Machine-learning estimates, not calculations

crystal; space group; system; theory; result
monoclinic HfO2; P21/c; B replacing a Hf atom paired with W at a Hf site; ML-estimated HSE06; binding energy (positive if they attract) (B_Hf(-1) + W_Hf(+2) → B_Hf–W_Hf(+1)) 1.11 eV
HfSiO4; -; Mo interstitial in the +3 charge state, zircon-type; ML-r2SCAN; energy barrier for diffusion (excluding formation) 0.99 eV
4H-SiC; -; In incorporated on the C sublattice adjacent to vanadium incorporated on the Si sublattice; ML-estimated DFT-HSE06; complex binding energy for (In_C–vanadium_Si)′ from In_C′ + vanadium_Si^× (isolated defects minus complex) 0.94 eV
α-quartz SiO2; -; Sc_int carrying total charge +1; ML-estimated HSE06; kinetic barrier to long-range diffusion 0.46 eV